Surrogate-model predictions for possibly hypothetical materials (not calculations)

## trigonal In6 P1 Sr2 (P$\bar{3}$m1)
ML-r2SCAN meta-GGA results
estimated E$_g$: 0.00 eV

## triclinic C$_{15}$H$_{23}$NO$_5$ (P1)
ML-r²SCAN+rVV10 results
formation energy per atom: -0.31 eV/atom

## RbGdSe2O8 (C2/c)
ML-r²SCAN and HSE06 results
electronic dielectric constant: 2.74

## rhombohedral B2 O6 Pb1 Ra1 (R3m)
ML-r2SCAN meta-GGA results
estimated E$_g$: 1.82 eV

## junction between AlP$_{0.5625}$As$_{0.4375}$ and Al$_{0.75}$In$_{0.25}$As, pseudomorphic on InP(001)
ML-HSE06 with spin–orbit coupling results
remark: this method failed a lab check
valence band step from In$_{0.25}$Al$_{0.75}$As to AlAs$_{0.4375}$P$_{0.5625}$: -0.17 eV

## a-Sb$_{0.66}$S$_{0.2}$Ga$_{0.14}$
ML-r²SCAN+rVV10 results
remark: a learned potential made the glass
mass density: 5.44 g/cm^3

## tetragonal Au5 Ba1 Y4 (P4/mmm)
ML-r2SCAN meta-GGA results
free-carrier plasma frequency: 4.45 eV

## Ga3Bi4SbSe8S4 (P-1)
ML-r2SCAN meta-GGA results
ε$_s$: 35.3

## tetragonal Ba2 O4 Zr1 (I4/mmm), O self-interstitial (O$_\text{i}$), growth conditions giving the lowest defect formation energy
ML-r²SCAN with HSE06 band edges results
remark: further charges may be stable
defect formation energy E^f for a mid-gap Fermi level: 1.27 eV

## NaLi2Mn4O8 (C2/m)
ML-r²SCAN+U results
m$_h$*: 3.4 m0

## ($\bar{1}$11) triclinic Cu9 Hf2 Ni4 Sc2 surface (P1)
ML-r2SCAN meta-GGA results
vacuum work function: 4.16 eV

## Cr(110) on VSi2(0001) (C40 structure)
ML-r²SCAN+rVV10 results
remark: this method failed a lab check
work of separation: 4.35 J/m2

## orthorhombic In5 Mg22 Si6 Sr2 Ti1 (Immm)
ML-r2SCAN meta-GGA results
shear modulus G: 34.9 GPa

## orthorhombic Ba1 O7 Sr1 Te2 (Ama2), Ba vacancy defect (Vac$_\text{Ba}$), growth conditions giving the lowest defect formation energy
ML-r²SCAN with HSE06 band edges results
remark: further charges may be stable
defect formation energy E^f for a mid-gap Fermi level: 2.83 eV

## a-B$_{0.45}$Al$_{0.45}$Si$_{0.1}$O$_{1.55}$
ML-r²SCAN+rVV10 results
remark: a learned potential made the glass
modulus of elasticity in tension: 76 GPa

## (110) tetragonal Ba1 Ga1 Sc1 Te4 surface (P4/nbm), from the bulk band edges
ML-HSE06 hybrid DFT results
ionization potential: 4.14 eV

## junction between In$_{0.1875}$Al$_{0.8125}$Sb$_{0.5}$P$_{0.5}$ and Al$_{0.25}$In$_{0.75}$P, pseudomorphic on GaAs(001)
ML-HSE06 with spin–orbit coupling results
remark: this method failed a lab check
conduction band step from In$_{0.1875}$Al$_{0.8125}$Sb$_{0.5}$P$_{0.5}$ to In$_{0.75}$Al$_{0.25}$P: 0.14 eV

## orthorhombic Bi1 Sb1 Se3 (Pnma)
ML-r²SCAN+rVV10 results
remark: without LO-TO splitting
top zone-centre optical mode: 207 cm-1

## GaTe monolayer supported on MoSi$_2$(110)
ML-r²SCAN+rVV10 with HSE06 band edges results
remark: this method failed a lab check
barrier height Φ$_{Bn}$: 0.49 eV

## (0001) trigonal Hf2 N4 Si1 surface (P$\bar{3}$m1)
ML-r2SCAN meta-GGA results
ionization potential: 6.47 eV

## Fddd RuGa2(001) on P-3m1 SrZn2Bi2(0001)
ML-r²SCAN+rVV10 results
remark: this method failed a lab check
work of separation: 1.66 J/m2

## (0001) hexagonal Ag1 Si1 Zr1 surface (P$\bar{6}$m2)
ML-RPBE results
O adsorption energy (RPBE): -1.78 eV

## Sr3CuSi3 (Pmmn)
ML-r2SCAN meta-GGA results
shear modulus G: 32.6 GPa

## (0001) trigonal ordered Ba$_{0.5}$Ca$_{0.5}$AuIn surface (P$\bar{3}$m1)
ML-r²SCAN+rVV10 results
vacuum work function: 1.91 eV

## Ag9Zn2Si2 (I-43m)
ML-r2SCAN meta-GGA results
free-carrier plasma frequency: 4.47 eV

## Ga3Ge6Ru4Rh2 (Cm)
ML-r2SCAN meta-GGA results
free-carrier plasma frequency: 2.94 eV

## (010) orthorhombic In1 Pd5 Ti2 surface (Cmmm)
ML-r2SCAN meta-GGA results
vacuum work function: 4.34 eV

## (110) cubic Cr1 Ge2 V1 surface (Fm$\bar{3}$m)
ML-DFT (PBEsol) results
vacuum work function: 4.60 eV

## (100) orthorhombic K2 Mg5 P4 surface (Cmcm)
ML-r2SCAN meta-GGA results
ionization potential: 3.21 eV

## monoclinic Ba1 O10 W3 (P2$_1$/c)
ML-r²SCAN+U results
electronic dielectric constant: 4.39

## triclinic As2 C1 O5 (P1)
ML-r²SCAN+rVV10 results
m$_h$*: 2.21 m0

## trigonal B2 O9 Sc4 (P$\bar{3}$c1)
ML-r2SCAN meta-GGA results
electronic dielectric constant: 3.99